Machine-learning estimates, not calculations

Within ML-estimated r²SCAN+rVV10, a PrCd (111)/V₃Ge (100) junction is found to have a work of separation of 2.72 J/m². Pd(111) on TiSi2(010) (C49 structure) was studied in ML-estimated r²SCAN+rVV10 (remark: this method has passed no lab check, and failed one on pairs that react), where its work of separation equals 4.58 J/m². Within ML-estimated r²SCAN+rVV10, Fd-3m YIr2(111) on Pm-3m TmMg(100) is found to have a work of separation of 3.53 J/m². Within ML-estimated r²SCAN+rVV10, Pbcn W2C(010) on Fm-3m Cu(111) is found to have a work of separation of 4.03 J/m². Within ML-estimated r²SCAN+rVV10, a Pb (110)/BiGaO₃ (100) junction (remark: this method failed a lab check: work of separation) is found to have a work of separation of 0.66 J/m². a Pd₂Si (101̄0)/Os (0001) junction was studied in ML-estimated r²SCAN+rVV10, where its work of separation equals 4.05 J/m². a NaRhO₂ (0001)/Si (110) junction was studied in ML-estimated r²SCAN+rVV10, where its work of separation equals 0.92 J/m². Within ML-estimated r²SCAN+rVV10, a RbErS₂ (0001)/RbTbSe₂ (112̄0) junction is found to have a work of separation of 0.32 J/m². a TmTl (110)/SrWO₄ (001) junction was studied in ML-estimated r²SCAN+rVV10 (remark: this method failed a lab check: work of separation), where its work of separation equals 1.33 J/m². I4/mmm Y2BiO2(001) on I4/mmm Bi2O2Se(103) was studied in ML-estimated r²SCAN+rVV10 (remark: this method failed a lab check: work of separation), where its work of separation equals 2.36 J/m². a PrH₂ (111)/trigonal La₂O₃ (0001) junction was studied in ML-estimated r²SCAN+rVV10 (remark: this method failed a lab check: work of separation), where its work of separation equals 1.68 J/m². Within ML-estimated r²SCAN+rVV10, an YP (100)/Os (0001) junction is found to have a work of separation of 2.7 J/m². Within ML-estimated r²SCAN+rVV10, an Y₂BiO₂ (101)/Zn₂PN₃ (100) junction (remark: this method failed a lab check: work of separation) is found to have a work of separation of 1.51 J/m². Within ML-estimated r²SCAN+rVV10, a TmMg (100)/BeAl₂O₄ (100) junction (remark: this method failed a lab check: work of separation) is found to have a work of separation of 2.26 J/m². Within ML-estimated r²SCAN+rVV10, Y (0001) on top of Pt-ended delafossite-structured PtCoO₂ (0001) (remark: this method has passed no lab check, and failed one on pairs that react) is found to have a work of separation of 5.92 J/m². Within ML-estimated r²SCAN+rVV10, a SrSn (111)/SnS₂ (0001) junction (remark: this method failed a lab check: work of separation) is found to have a work of separation of 1.03 J/m². Within ML-estimated r²SCAN+rVV10, a MgB₂ (101̄1)/HfMo₂ (110) junction is found to have a work of separation of 4.01 J/m². a CoSi₂ (110)/CuRhO₂ (101̄4) junction was studied in ML-estimated r²SCAN+rVV10 (remark: this method failed a lab check: work of separation), where its work of separation equals 3.19 J/m². Within ML-estimated r²SCAN+rVV10, a HoTl (110)/RbNdO₂ (0001) junction (remark: this method failed a lab check: work of separation) is found to have a work of separation of 0.43 J/m². Within ML-estimated r²SCAN+rVV10, CuAu (101) on top of Ca-ended orthorhombic perovskite-structured CaTiO₃ (010) (remark: this method failed a lab check: a work of adhesion's change between two substrates) is found to have a work of separation of 0.91 J/m². a LaSb (100)/Pb₃O₄ (100) junction was studied in ML-estimated r²SCAN+rVV10 (remark: this method failed a lab check: work of separation), where its work of separation equals 1.51 J/m². Within ML-estimated r²SCAN+rVV10, a SrGa₄ (112)/ZnRh₂O₄ (100) junction (remark: this method failed a lab check: work of separation) is found to have a work of separation of 3.3 J/m². Within ML-estimated r²SCAN+rVV10, a Ti₅Si₃ (101̄1)/AgInSe₂ (101) junction (remark: this method failed a lab check: work of separation) is found to have a work of separation of 2.55 J/m². a HfRu (110)/PtO₂ (100) junction was studied in ML-estimated r²SCAN+rVV10 (remark: this method failed a lab check: work of separation), where its work of separation equals 5.23 J/m². Fm-3m Th(111) on P63/mmc Nd(0001) was studied in ML-estimated r²SCAN+rVV10, where its work of separation equals 1.97 J/m². Within ML-estimated r²SCAN+rVV10, a Ta₂C (0001)/TiGa₃ (001) junction is found to have a work of separation of 4.62 J/m². Within ML-estimated r²SCAN+rVV10, I41/amd Sn(110) on Pm-3m MgPd(100) is found to have a work of separation of 2.61 J/m². Within ML-estimated r²SCAN+rVV10, Fm-3m ErSb(100) on P63/mmc Li3P(10-10) (remark: this method failed a lab check: work of separation) is found to have a work of separation of 0.63 J/m². Within ML-estimated r²SCAN+rVV10, a HfC (100)/ErMg (100) junction is found to have a work of separation of 2.32 J/m². a Mo₃Ge (100)/W₂C (111) junction was studied in ML-estimated r²SCAN+rVV10, where its work of separation equals 4.97 J/m². Within ML-estimated r²SCAN+rVV10, Fm-3m ScSe(100) on I4/mmm In(101) is found to have a work of separation of 0.87 J/m². Fm-3m K2O(111) on Fd-3m Si(100) was studied in ML-estimated r²SCAN+rVV10, where its work of separation equals 1.66 J/m².